Machine-learning estimates, not calculations

## ZrO2, Sn_int in charge state 0, tetragonal
surrogate HSE06 results
hopping barrier for long-range diffusion: 1.31 eV

## ZnTe (space group F-43m), C atom at an interstitial site in the 0 charge state, zinc-blende
surrogate HSE06 results
kinetic barrier to long-range diffusion: 0.87 eV

## garnet Y3Al5O12, vacancy-assisted S on O sites (with V_O) [0]
ML-HSE06 results
activation energy for migration: 3.77 eV

## TiO2 (space group I41/amd), fluorine migration by the vacancy mechanism, anatase, on O's site, paired with a vacancy of O, charge +1
ML-r2SCAN results
activation energy for migration: 2.22 eV

## ZrSiO4 (space group I41/amd), +2 state of Sn in interstitial configuration, zircon-type
ML-r2SCAN results
migration barrier: 0.59 eV

## LaAlO3 (space group R-3c), Nb(i), q = +3, rhombohedral
ML-estimated r2SCAN results
migration enthalpy: 1.82 eV

## Si (space group Fd-3m), Cd migration by the vacancy mechanism, diamond-cubic, on Si's site, paired with a vacancy of Si, charge 0
estimated r2SCAN results
migration barrier: 1.92 eV

## MgO (space group Fm-3m), Re interstitial, q = +1, rock-salt
ML-HSE06 results
long-range migration barrier: 1.41 eV

## bixbyite In2O3, +2 state of W interstitial
estimated r2SCAN results
rate-limiting migration barrier: 1.76 eV

## zinc-blende AlAs, W_i with charge 0
estimated HSE06 results
migration energy: 1.8 eV

## bcc Nb, S_Nb bound to a nearest-neighbour Nb vacancy
surrogate r2SCAN results
kinetic barrier to long-range diffusion: 1.06 eV

## BeO, mobile interstitial Ti in the +4 charge state, wurtzite
ML-estimated r2SCAN results
hopping barrier for long-range diffusion: 2.42 eV

## 3C-SiC, interstitially diffusing Fe [+1]
estimated r2SCAN results
migration barrier: 2.5 eV

## Cu2O, Mo_int carrying total charge 0, cuprite
ML-estimated r2SCAN results
hopping barrier for long-range diffusion: 0.81 eV

## θ-Al2O3, +3 state of Ru interstitial
ML-predicted r2SCAN results
long-range migration barrier: 1.39 eV

## ZnS, mobile interstitial Pt with charge 0, zinc-blende
surrogate HSE06 results
energy barrier for diffusion (excluding formation): 0.87 eV